Surrogate-model predictions

surrogate HSE06 gives an extra, interstitial nitrogen atom beside substitutional beryllium on the hafnium sublattice in monoclinic HfO2 (P21/c) (remark: shallow levels aren't counted) a +1/0 level relative to the VBM of 2 eV.